To the reader: each result here is what a machine-learned model estimates the named functional would give, not a calculation or measurement. Some random noise has been added.

ML-estimated HSE06 puts the defect binding energy (pair and separate parts all uncharged, positive means bound) for an extra Na atom between lattice sites immediately neighbouring vanadium at an interstitial site in germanium at 0.8 eV.
At the ML-estimated HSE06 level, the trapping energy (energy released when the neutral cluster binds one more neutral interstitial) for the S_i defect attached to the dopant-decorated vacancy SbV in Si is about 4.17 eV.
We consider an interstitial Zn atom added to a dopant-vacancy complex of composition Al2V in germanium (remark: all defects neutral), for which the ML-estimated HSE06 binding energy of the added interstitial is 3.58 eV.
With the ML-estimated HSE06 functional, the defect-defect binding energy for the Zr_i defect and substitutional In on the Si site on neighbouring sites in SiGe, ordered as zinc blende (the real alloy is random) (remark: all defects neutral) works out to 1.34 eV.
The ML-estimated HSE06 number for the binding energy (separated minus paired, all defects neutral) of Ta at an interstitial site and H occupying one Ge site side by side in SiGe is about 2.8 eV.
For the 1NN complex of one As atom in place of a host Ge atom with substitutional Ca on the Si site in SiGe, the neutral complex binding energy at the ML-estimated HSE06 level of theory is 2.1 eV.
Using ML-estimated HSE06, we find that the interstitial trapping energy for the complex formed when an interstitial Pd atom joins a cluster of four N substituted next to a vacancy in germanium (remark: all defects neutral) is 0.9 eV.
The entry for a complex of Cd occupying one Si site and the F interstitial at nearest-neighbour separation in SiGe, ordered as zinc blende (the real alloy is random) (remark: all defects neutral) records the ML-estimated HSE06 binding energy as 1.0 eV.
